Surrogate-model predictions

1. θ-Al2O3 (space group C2/m), Cl on O's site next to Ta on Al's site: surrogate hybrid DFT (HSE06) pairing energy for Cl_O• + Ta_Al× -> (Cl_O-Ta_Al)• (> 0 is attractive) 0.51 eV